# Output of a DFT surrogate for known or invented materials

When Sr2Pa3NpO12 (R-3m) is calculated with ML-r2SCAN shifted to the HSE06 gap + SOC, the index of refraction for c-polarized light (589 nm) is 2.04.